Estimated by a model fitted to DFT

estimated HSE06 gives Si_Hf–Li_i in baddeleyite-type HfO2 (remark: shallow levels aren't counted) a (0/+1) thermodynamic transition level above the valence band edge of 4.52 eV.